Formula & Space group & Case & Theory & E$_{vac}$ − E$_{VBM}$ [eV] \\
\hline
Cu$_{2}$CaO$_{3}$ & P$\bar{3}$m1 & (10$\bar{1}$2)-oriented surface, from the bulk band edges & ML-r2SCAN meta-GGA & 4.45 \\
FeSeS & Pmn2$_{1}$ & (010)-oriented surface, from the bulk band edges & ML-HSE06 hybrid DFT & 5.43 \\